Estimates, from a fitted model

ML-estimated thermal conductivity of the cesium lutetium fluoride CsLuF4 at 300 K: 2.18 W/(m K)
ML-estimated thermal conductivity of the cerium cadmium selenide Ce2CdSe4 at 300 K: 1.80 W/(m K)